> what's the room-temperature ML-estimated electronic dielectric constant of TiBr₄O₁₂ (P2₁/c, No. 14)?
3.24
> what's the room-temperature ML-estimated electronic dielectric constant of OCl?
2.53
> what's the room-temperature ML-estimated electronic dielectric constant of Bi0.12Sm0.88VO4?
4.53
> what's the room-temperature ML-estimated electronic dielectric constant of Ca₃In₂As₄?
10.7
> what's the room-temperature ML-estimated electronic dielectric constant of Li₃SiF₇?
1.77
> what's the room-temperature ML-estimated electronic dielectric constant of FeRh2O4?
9.3